Formula  Symmetry  System  Method  Remark  Result
rhombohedral TaCO4  R-3  (3-1-21)-oriented surface, from the bulk band edges  ML-DFT (r2SCAN)  -  ionization energy 8.21 eV
tetragonal Sn3In12Sb6Te2S  I-42m  paired Sb-on-Te and Te-on-Sb antisites, charge: 0  ML-r2SCAN+rVV10  -  total energy change on exchanging the positions of two nearby atoms -0.11 eV
In0.6Si0.4O1.46N0.16 in contact with InSb  -  -  ML-r2SCAN with hybrid band edges  a learned potential made the glass; this method failed a lab check  electron tunneling barrier 1.29 eV
hexagonal Rh6CuSiP3  P-6m2  -  ML-r2SCAN+rVV10  -  shear modulus G 70 GPa
SiGe (110)–TaPd2 interface  -  -  ML-DFT (r2SCAN)  -  interface energy 0.16 J m⁻²
tetragonal Hg2AgLa5  P42/mcm  neutral Ag-site vacancy (V_Ag), Ag-rich  ML-DFT (r2SCAN)  -  formation enthalpy 0.85 eV
CaMn2Si3Ag3Pd9  Fmmm  neutral Ag vacancy, Ag-rich  ML-DFT (r2SCAN)  -  formation enthalpy 0.81 eV
PbTiO3/Na0.5Ag0.5TaO3 heterostructure on a (001) PbSnO3 substrate  -  -  an ML model of a dielectric-dependent hybrid with spin–orbit coupling  this method failed a lab check  valence-band offset (PbTiO3 minus Na0.5Ag0.5TaO3) 0.70 eV
trigonal NPoBr  P3m1  -  ML-hybrid DFT (HSE06)  -  predicted bandgap energy 1.78 eV
Ba2SnSb2  Immm  -  ML-GW (G₀W₀@HSE06)  -  predicted bandgap energy 0.51 eV
monoclinic BiLaTl2Se4  P2/m  -  ML-r2SCAN+rVV10  -  me* 0.214 m_0
In0.75Al0.25As0.3125P0.125Sb0.5625/MgTe on CdTe(110)  -  -  ML-HSE06 with spin–orbit coupling  this method failed a lab check  valence-band offset (In0.75Al0.25As0.3125P0.125Sb0.5625 minus MgTe) 1.27 eV